Estimates for ideal, clean interfaces

{"formula": "β-WP2(021)/hexagonal Ti(0001) stack", "xc": "ML-estimated r2SCAN+rVV10", "work of interfacial separation [J m-2]": 4.55}